Si2Te3 (Cmmm, orthorhombic) by ML-r2SCAN -> vt 1.43 km/s
CaSnS3 (Pnma) by ML-r2SCAN+rVV10 and r2SCAN -> effective LO phonon energy ħω_LO 34.0 meV
MgZnSnRh (Cmcm, orthorhombic) by ML-r2SCAN -> Pugh's ratio B/G 2.33
Rb2MnV2O7 (P-421m) by ML-r2SCAN+U and HSE06 -> effective e33 along the optimum direction 0.04 C/m²